Task: estimate the ML-HSE06 + SOC result for the interface of GeSn (Sn fraction 0.03125) with Si, (110) orientation, at the in-plane lattice constant of Al0.75Ga0.25As (remark: this method failed a lab check).
Answer: valence band offset Ev(Ge0.96875Sn0.03125) − Ev(Si) 0.7 eV

Q: What does ML-r²SCAN+rVV10 give for a ZrN (100)/Ag2BaGeS4 (100) junction (remark: this method failed a lab check)?
A: The separation work is 1.1 J/m².

Task: estimate the ML model of the study of adsorption in HSE06 (starting from r²SCAN's structures) result for the (0001) surface of TlY(BO3)2 in R-3.
Answer: HSE06 adsorption energy of N 3.1 eV

Task: estimate the ML-r²SCAN result for a dilute Cr solute in Nb in Im-3m.
Answer: enthalpy of dissolution of the solute from its elemental form 0.4 eV

Task: estimate the ML-r²SCAN with HSE06's shift result for glassy Al12Te83S5 (remark: a learned potential made the glass; this method failed a lab check).
Answer: predicted Tauc band gap 0.6 eV

Task: estimate the ML-r²SCAN result for Li4NiSeO6 in Cmc21.
Answer: modulus of rigidity (G) 59 GPa

Q: What does ML-r²SCAN+U+rVV10 and HSE06 give for TlSrCrCl6 in P-31c?
A: The electronic dielectric constant is 3.2.

Q: What does ML-r²SCAN give for CaBeSiB4O10 in P-1?
A: The electronic dielectric constant is 2.8.

Q: What does ML-HSE give for O_F in Ca2NF in Fd-3m (remark: further charges may be stable)?
A: The (1-/0) defect level above the top of the valence band is 0.6 eV.

Q: What does ML-r²SCAN+rVV10 give for HgSb2Se4 in C2/m?
A: The formation enthalpy is -0.2 eV/atom.

Q: What does ML-HSE give for Ca2CdAg4PbF16 in P-1?
A: The predicted band gap is 0.7 eV.

Q: What does ML-r²SCAN give for glassy 93GeO2-4.3Sc2O3-2.7Ta2O5 (mol%) (remark: a learned potential made the glass)?
A: The energy of formation is -2.2 eV/atom.

Q: What does ML-r²SCAN+rVV10 give for HgCd3Cl8(01-12) surface in R-3m?
A: The specific surface energy is 0.3 J/m².

Task: estimate the ML-r²SCAN with HSE06's shift result for glassy 58.7Al2O3-41.3TeO2 (mol%) (remark: a learned potential made the glass; this method failed a lab check).
Answer: predicted Tauc band gap 4.2 eV

Task: estimate the ML-PBE0 result for Sr2CaMg2O5 in P-1.
Answer: predicted band gap 5.8 eV

Q: What does ML-r²SCAN+rVV10 give for BiSb7As35P5 in Amm2 (evaluated at temperature T = 300 K)?
A: The κ_lat without phonon-isotope scattering is 2.9 W/mK.